These calculated values have been blurred a little, so none is exact

Compound & System & Theory & Association energy (energy cost of separating the pair) for La$_{Al}^{0}$ + O$_{i}^{0}$ → (La$_{Al}$-O$_{i}$)$^{0}$ [eV] \\
\hline
alpha-alumina & lanthanum substitutional on aluminum next to interstitial oxygen & approximate HSE06 & 0.83 \\